At the ML-DFT-HSE06 level, the monoclinic LaNiF₅ (111) surface [C2/c] (from the bulk band edges) shows an ionization energy of 8.3 eV.